At the ML-r2SCAN meta-GGA level, Ca2La2MgTi3O12 (No. 1) shows a minimum lattice thermal conductivity of 1.72 W/(m·K).